Learned estimates of DFT results

| Crystal | Symmetry | Theory | S-wave velocity V_S [km/s] |
|---|---|---|---|
| SrTi4O9 | Pmmn, #59 | ML-r²SCAN | 3.36 |
| Cs6K6Sr3Cd3Bi2Sb6 | Pmc21, #26 | ML-r2SCAN+rVV10 | 1.56 |
| Ca2Au4InGa3 | P-4m2 | ML-r²SCAN | 1.51 |
| ScTiGa10Co7Ru | Cmmm, #65 | ML-r²SCAN | 3.10 |